Properties predicted by machine learning for materials that may not exist

monolayer Bi2Se3 on RuO2(110) by ML-r2SCAN+rVV10 with HSE06 band edges (remark: this method failed a lab check) -> n-type Schottky barrier -0.09 eV
Nb2CS2 contact to 1L MoTe2 by ML-r2SCAN+rVV10 with HSE06 band edges (remark: this method failed a lab check) -> n-type Schottky barrier 1.39 eV
ZrSiTe contact to 1L ZrNCl by ML-r2SCAN+rVV10 with HSE06 band edges (remark: this method failed a lab check) -> n-type Schottky barrier 0.34 eV
Sb(01-12) contact to 1L HfS2 by ML-r2SCAN+rVV10 with HSE06 band edges (remark: this method failed a lab check) -> n-type Schottky barrier 0.25 eV
monolayer WSi2N4 on Re(10-10) by ML-r2SCAN+rVV10 with HSE06 band edges (remark: this method failed a lab check) -> n-type Schottky barrier 0.76 eV
monolayer ZrNCl on Cd(0001) by ML-r2SCAN+rVV10 with HSE06 band edges (remark: this method failed a lab check) -> n-type Schottky barrier 0.12 eV
TaS2 contact to 1L GaSe by ML-r2SCAN+rVV10 with HSE06 band edges (remark: this method failed a lab check) -> n-type Schottky barrier 2.45 eV
monolayer GeS on Nb2CS2 by ML-r2SCAN+rVV10 with HSE06 band edges (remark: this method failed a lab check) -> n-type Schottky barrier 2.15 eV